Learned estimates of DFT results for possibly hypothetical materials.

Calculations on Hf6Nb7C12 [R-3] with ML-r2SCAN yield a Drude plasma frequency of 3.67 eV.
With ML-r2SCAN, we obtain for tetragonal Ga$_{2}$Ni$_{2}$Zr [#129] a Drude plasma frequency of 4.46 eV.
With ML-r2SCAN, we obtain for rhombohedral CaPd$_{4}$SiAl$_{2}$ [#166] a Drude plasma frequency of 5.65 eV.
With ML-r2SCAN, we obtain for Nb3TaRu [C2/m] a Drude plasma frequency of 5.16 eV.
Calculations on Ca2YNi3Pt6 [R-3] with ML-r2SCAN yield a Drude plasma frequency of 2.88 eV.
With ML-r2SCAN, we obtain for monoclinic Rh$_{2}$Sc$_{3}$La$_{2}$ [#12] a Drude plasma frequency of 2.50 eV.
Calculations on hexagonal InNiZr [#190] with ML-r2SCAN yield a Drude plasma frequency of 1.83 eV.
With ML-r2SCAN, we obtain for tetragonal AlCoPt$_{2}$ [#123] a Drude plasma frequency of 4.48 eV.
Calculations on orthorhombic Sn$_{4}$SbTeAsS [#42] with ML-r2SCAN+rVV10 yield a Drude plasma frequency of 4.64 eV.
Calculations on trigonal RuPd$_{4}$Ni$_{2}$Ga$_{3}$V$_{2}$ [#164] with ML-r2SCAN yield a Drude plasma frequency of 2.91 eV.
With ML-r2SCAN, we obtain for triclinic GaMn$_{6}$C [#2] a r2SCAN plasma frequency of 1.98 eV.
Calculations on rhombohedral SnZn$_{3}$La$_{4}$ [#148] with ML-r2SCAN yield a Drude plasma frequency of 2.01 eV.